1. Ta8AlCuNi2 (I422): ML-r²SCAN imaginary dielectric function ε_2 (interband only) at 0.75 eV 66
2. Ca2Cu4Al5 (Fmmm): ML-r²SCAN imaginary dielectric function ε_2 (interband only) at 0.75 eV 44.6
3. Sr2PdAl2 (Amm2): ML-r²SCAN imaginary dielectric function ε_2 (interband only) at 0.75 eV 35.0
4. AgAu2Bi4 (C2/m): ML-r²SCAN imaginary dielectric function ε_2 (interband only) at 0.75 eV 79
5. YSr4Al5Sn (P-6m2): ML-r²SCAN imaginary dielectric function ε_2 (interband only) at 0.75 eV 28.2
6. Mg2Au2Bi (P4/mbm): ML-r²SCAN imaginary dielectric function ε_2 (interband only) at 0.75 eV 49.5
7. GaRh2B (P6222): ML-r²SCAN imaginary dielectric function ε_2 (interband only) at 0.75 eV 34.9
8. W7Mn2Pt3 (P4/mmm): ML-r²SCAN imaginary dielectric function ε_2 (interband only) at 0.75 eV 72
9. NbTe2Zr3N6 (C2/m): ML-r²SCAN imaginary dielectric function ε_2 (interband only) at 0.75 eV 8.1
10. CuAg4C2S4 (P3m1): ML-r2SCAN+rVV10 imaginary dielectric function ε_2 (interband only) at 0.75 eV 4.81
11. ordered ScIn0.5Al0.5 (P4/mmm): ML-r²SCAN imaginary dielectric function ε_2 (interband only) at 0.75 eV 28.7
12. Sr2Ti3V2IrRh10 (Pmm2): ML-r²SCAN imaginary dielectric function ε_2 (interband only) at 0.75 eV 45.2
13. LaAl3Ga3 (C2/m): ML-r²SCAN imaginary dielectric function ε_2 (interband only) at 0.75 eV 70
14. BaYPd4Ga2 (P-6m2): ML-r²SCAN imaginary dielectric function ε_2 (interband only) at 0.75 eV 38.0
15. Mn3AgSn (P4/mmm): ML-r²SCAN imaginary dielectric function ε_2 (interband only) at 0.75 eV 42.4
16. La2Zn4Al3Si (P-4m2): ML-r²SCAN imaginary dielectric function ε_2 (interband only) at 0.75 eV 47.4
17. ordered Hf2Sn0.5Si0.5C (P-6m2): ML-r²SCAN imaginary dielectric function ε_2 (interband only) at 0.75 eV 27.5
18. AgP6Te10 (R-3m): ML-r2SCAN+rVV10 imaginary dielectric function ε_2 (interband only) at 0.75 eV 24.2
19. Sc6Sb2P (P-62m): ML-r²SCAN imaginary dielectric function ε_2 (interband only) at 0.75 eV 27.1
20. Ca8Ga6AgPt (Cm): ML-r²SCAN imaginary dielectric function ε_2 (interband only) at 0.75 eV 40.1
21. Sc5PdAl2 (Pbam): ML-r²SCAN imaginary dielectric function ε_2 (interband only) at 0.75 eV 49.1
22. SiTiPt2 (P4/mmm): ML-r²SCAN imaginary dielectric function ε_2 (interband only) at 0.75 eV 36.1
23. TiGeTe4 (C2/m): ML-r2SCAN+rVV10 imaginary dielectric function ε_2 (interband only) at 0.75 eV 20.1
24. La3NbNi16Mo3Pt (F-43m): ML-r²SCAN imaginary dielectric function ε_2 (interband only) at 0.75 eV 76
25. Sc3RuZn8 (R3m): ML-r²SCAN imaginary dielectric function ε_2 (interband only) at 0.75 eV 47.7
26. Sc2AlC (P63/mmc): ML-r²SCAN imaginary dielectric function ε_2 (interband only) at 0.75 eV 21.4
27. Y2ScGa2SnAu6 (P4mm): ML-r²SCAN imaginary dielectric function ε_2 (interband only) at 0.75 eV 52
28. TiTa3Cr8 (P3m1): ML-r²SCAN imaginary dielectric function ε_2 (interband only) at 0.75 eV 46.7
29. La2Pd4ZnAs3 (P-4m2): ML-r²SCAN imaginary dielectric function ε_2 (interband only) at 0.75 eV 35.7
30. In4Ni2SnBi (P-3m1): ML-r²SCAN imaginary dielectric function ε_2 (interband only) at 0.75 eV 72
31. In3Ir2Ga4 (C2/m): ML-r²SCAN imaginary dielectric function ε_2 (interband only) at 0.75 eV 41.0
32. Sc2AlTe2Ir2Pd3 (P1): ML-r²SCAN imaginary dielectric function ε_2 (interband only) at 0.75 eV 24.8